A fitted model's guesses for possibly hypothetical materials.

EuCdFe2As2F2 [P4mm] was studied in ML-DFT (r2SCAN) (remark: without LO-TO splitting), where its top zone-centre optical mode equals 304 cm^-1.

Within ML-r2SCAN+rVV10 with HSE06 band edges, AgScO2 (0001) covered by Ti3AlN (100) (remark: this method failed a lab check) is found to have an n-type SBH of 2.02 eV.

a-S-As-Ga (19 at.% As and 13 at.% Ga, balance S) was studied in ML-hybrid DFT (HSE06) (remark: a learned potential made the glass), where its estimated gap without tail states equals 2.39 eV.

Within ML-r2SCAN+rVV10, a-SiMgON (30.5 at.% Si, 13.7 at.% Mg, 18.4 at.% O and 37.4 at.% N) (remark: a learned potential made the glass) is found to have a Young's modulus of 178 GPa.

Within ML-r2SCAN+rVV10, Bi (0001) in contact with Al-terminated Ti3AlC2 (0001) (remark: this method failed a lab check) is found to have a W_sep of 0.79 J/m².

Within ML-HSE06 with spin-orbit coupling where it matters, over all directions, orthorhombic Sb4Te2SeS3 [No. 62] (carriers: electrons) is found to have an effective mass of electrons of 0.30 m0.

Within ML-DFT (r2SCAN), tetragonal BaPa4O10 [No. 139] is found to have an enthalpy of formation of -3.84 eV/atom.

Within ML-r2SCAN+rVV10, the (021) monoclinic SrAl2Te4 surface [No. 10] is found to have a surface energy of 0.40 J/m².

One germanium and one chromium atom with their lattice sites swapped in orthorhombic Ca2Cr3Ge5 [No. 72] (charge: 0) was studied in ML-DFT (r2SCAN), where its E_f (close antisite pair) equals 1.55 eV.

a film of ThCl4 (001) on NdOBr (001) was studied in ML-r2SCAN+rVV10 with HSE06 band edges (remark: 4f levels left out), where its ΔEv (ThCl4 relative to NdOBr) equals -0.56 eV.

Within ML-DFT (r2SCAN), monoclinic Sn7Ge3 [No. 4] is found to have a bulk elastic modulus of 47.8 GPa.

Ge vacancy in SrGeSeO6 [P312] was studied in ML-hybrid DFT (HSE06) (remark: further charges may be stable), where its (0/+1) level relative to the valence band maximum equals 1.79 eV.

Within ML-DFT (r2SCAN), the (001) orthorhombic SrEuHf2O6 surface [No. 65] (from the bulk band edges) is found to have a VBM depth below vacuum of 2.40 eV.

Within ML-DFT (r2SCAN), the (001) tetragonal ScPt5Zn2 surface [No. 139] is found to have an electron work function of 4.30 eV.

monolayer MoTe2 on CoSi2(111) was studied in ML-r2SCAN+rVV10, where its work of separation without relaxation equals 0.42 J/m².

Ag2GeS3 (100) with a PdSb2 (111) overlayer, fit 2 was studied in ML-r2SCAN+rVV10 (remark: this method failed a lab check), where its W_sep equals 0.92 J/m².

Within ML-DFT (PBEsol), the (311) cubic Au surface [No. 225] is found to have a surface energy of 1.15 J/m².

Within ML-hybrid DFT (HSE06), SrCa4Co2N4 [P4/ncc] is found to have an ε∞ of 5.89.

a-Ge-Se-As (30 at.% Se and 22 at.% As, balance Ge) was studied in ML-r2SCAN+rVV10 (remark: a learned potential made the glass), where its Young's modulus equals 40.4 GPa.

Within ML-DFT (r2SCAN), the (110) surface of YNi2 [Fm-3m] is found to have an electron work function of 3.44 eV.

tetragonal Co3As3PPt2Rh3 [No. 139] was studied in ML-DFT (r2SCAN), where its bulk elastic modulus equals 194 GPa.

tetragonal NaGdO2 [No. 141] was studied in ML-DFT (r2SCAN) (remark: without LO-TO splitting), where its top zone-centre optical mode equals 426 cm^-1.

Within ML-r2SCAN+rVV10 with HSE06 band edges, La2O2Te (101) covered by PtSn (10-10) (remark: this method failed a lab check) is found to have an n-type SBH of 1.84 eV.

Within ML-r2SCAN+rVV10, the (011) monoclinic Rb2NaZrGaCl10 surface [No. 11] is found to have a VBM depth below vacuum of 7.13 eV.

Within ML-r2SCAN+U, tetragonal Ca2MgAl2Si3O12 [No. 119] is found to have a bulk elastic modulus of 160 GPa.

LiPb2BaB6 [P-3m1] was studied in ML-DFT (r2SCAN), where its estimated VBM–CBM gap equals 0.00 eV.

Within ML-r2SCAN+U, rhombohedral Al2MnRuO6 [No. 146] is found to have a hole mass of 4.4 m0.

Within ML-HSE06+SOC, an AlN/MgxZn1−xO (x = 0.25) heterostructure grown on ZnO(0001) (remark: this method failed a lab check) is found to have a ΔEv (AlN relative to Mg0.25Zn0.75O) of -0.22 eV.

amorphous Mg22Te40Se38 was studied in ML-r2SCAN+rVV10 (remark: a learned potential made the glass), where its mass density equals 4.84 g/cm3.

Al0.75Ga0.25As0.5625Sb0.4375/In0.875Ga0.125As on GaSb(110) was studied in ML-HSE06+SOC (remark: this method failed a lab check), where its ΔEc (In0.875Ga0.125As relative to Al0.75Ga0.25As0.5625Sb0.4375) equals -1.06 eV.

Vacancy-mediated Ca self-diffusion in rhombohedral CaNi4O8 [No. 166] (ion charge: 2, path: the easiest) was studied in ML-r2SCAN+U on a learned potential's paths, where its activation energy for migration equals 0.90 eV.

CuZn(110) on Nb2O5(110) (B-type pentoxide structure) was studied in ML-r2SCAN+rVV10 with HSE06 band edges, where its n-type SBH equals 0.95 eV.